Surrogate-model predictions

Compound & Space group & Case & Functional & Remark & Result \\
\hline
monoclinic ZrO2 & P21/c & Sr on Zr's site next to interstitial Cr & surrogate DFT-HSE06 & shallow levels aren't counted & transition level below conduction band (-2/-3) 0.06 eV \\
4H-silicon carbide & P6$_{3}$mc & pair made of vanadium substituting for carbon and a carbon vacancy defect & surrogate DFT-HSE06 & shallow levels aren't counted & transition level above valence band (+2/+1) 1.01 eV \\
w-aluminum nitride & - & pair made of a nitrogen vacancy defect and a nitrogen vacancy defect & ML-DFT-HSE06 & - & binding energy (positive if they attract) (between neutral defects) 1.03 eV \\
alpha-aluminium oxide & R-3c & pair made of cadmium substituting for aluminum and an oxygen vacancy defect & ML-DFT-HSE06 & - & binding energy (positive if they attract) (Cd_Al(-1) + v_O(0) → Cd_Al–v_O(-1)) 1.49 eV \\